Neural-network predictions for known or invented materials

| Compound | Symmetry | Case | Method | Remark | Result |
|---|---|---|---|---|---|
| HfNpSr₂S₆(101̄) | P2₁/c | from the bulk band edges | ML-r²SCAN | - | ionization potential 5.66 eV |
| Na2MgSi5O12 | P2/c | Pm on Na's site, in the growth that favours it most | ML-r²SCAN with HSE06 band edges | further charges may be stable | defect formation energy with EF halfway between the VBM and CBM 0.43 eV |
| Ir(111)/Ba₃V₂O₈(0001) interface | - | - | ML-r²SCAN+rVV10 with HSE06 band edges | this method failed a lab check | φBn 2.58 eV |
| ScK₂F₅ | C2/m | - | ML-HSE06 | - | estimated energy band gap 9.01 eV |
| AlBi₇Ge₆O₂₄ | R3 | - | ML-r²SCAN | - | bulk modulus B 64 GPa |
| PbCoSr₂O₆ | P4/mmm | - | ML-r²SCAN+U | - | Drude plasma frequency 2.50 eV |
| TaZr₃Sc₂N₆(131) | C2/m | - | ML-PBEsol | - | surface energy γ 1.58 J/m^2 |
| Hf₄CsON₅(011̄5) | R3̄m | - | ML-r²SCAN | - | surface energy γ 1.14 J/m^2 |